Formula & Symmetry & Functional & Result \\
\hline
CaCrO(AsO$_{4}$) & C2/c, monoclinic & ML-r2SCAN+U+rVV10 & hole mass 3.7 m_e \\
TeI & C2/m, monoclinic & ML-r2SCAN+rVV10 & hole mass 0.71 m_e \\
C22H28MnN4O6 & P-1 & ML-r2SCAN+rVV10 & hole mass 26.5 m_e \\
Sr2TeF2 & I4/mmm & ML-r2SCAN meta-GGA & hole mass 0.68 m_e \\
ThOF$_{2}$ & P4/mmm, tetragonal & ML-r2SCAN meta-GGA & hole mass 1.21 m_e \\
C$_{18}$H$_{14}$Cl$_{4}$S$_{2}$O$_{6}$ & P$\bar{1}$, triclinic & ML-r2SCAN+rVV10 & hole mass 6.6 m_e \\
Ba$_{2}$Sm$_{2}$Zn$_{2}$MnFeO$_{10}$ & P$\bar{4}$m2, tetragonal & ML-r2SCAN meta-GGA & hole mass 1.40 m_e \\
Ti$_{3}$Mn$_{7}$Be$_{7}$Cu$_{4}$O$_{22}$ & P2$_{1}$/m, monoclinic & ML-r2SCAN+U & hole mass 7.9 m_e \\
Cd$_{2}$GaAgTe$_{2}$S$_{2}$ & P$\bar{1}$, triclinic & ML-r2SCAN+rVV10 & hole mass 0.65 m_e \\
Sc$_{2}$O(AsO$_{4}$) & Pnnm, orthorhombic & ML-r2SCAN+U & hole mass 5.0 m_e \\
TiSeO4 & Cmcm & ML-r2SCAN+U & hole mass 1.64 m_e \\
Dy$_{2}$O$_{2}$Br$_{4}$F & Cmmm, orthorhombic & ML-r2SCAN+U & hole mass 0.82 m_e \\
Ac2Si3Bi2Te6Se & I-43m & ML-r2SCAN+rVV10 & hole mass 0.83 m_e \\
TlScMo$_{2}$O$_{8}$ & P$\bar{3}$m1, trigonal & ML-r2SCAN meta-GGA & hole mass 3.07 m_e \\
CsTlSiTe$_{3}$ & C2/m, monoclinic & ML-HSE06+SOC & hole mass 0.91 m_e \\
Cs6In2Ni3Te8S3 & P1 & ML-r2SCAN+rVV10 & hole mass 5.5 m_e \\
KRb3V2O7 & P-3m1 & ML-r2SCAN meta-GGA & hole mass 6.5 m_e \\
K$_{3}$Fe$_{2}$(NbO$_{4}$)$_{3}$ & P2$_{1}$, monoclinic & ML-r2SCAN+U & hole mass 11.4 m_e \\
La$_{4}$AlIn$_{3}$C$_{4}$O$_{4}$ & Pna2$_{1}$, orthorhombic & ML-r2SCAN, without spin-orbit coupling, averaged at 300 K, over all directions & mean hole mass 0.77 mₑ \\
Mg$_{3}$MnO$_{4}$ & P$\bar{4}$m2, tetragonal & ML-r2SCAN+rVV10 & hole mass 4.1 m_e \\
Li$_{18}$As$_{4}$S$_{3}$Br$_{6}$O$_{9}$ & Fm$\bar{3}$m, cubic & ML-r2SCAN meta-GGA & hole mass 3.5 m_e \\
C12H8N4S4Zn & C2/c & ML-r2SCAN+rVV10 & hole mass 8.2 m_e \\
Cd$_{2}$Mg$_{2}$Si$_{4}$O$_{11}$(OH)$_{4}$·2H$_{2}$O & C2, monoclinic & ML-r2SCAN+U & hole mass 9.2 m_e \\
Ni$_{31}$GeO$_{32}$ & Pm$\bar{3}$m, cubic & ML-r2SCAN+U & hole mass 2.42 m_e \\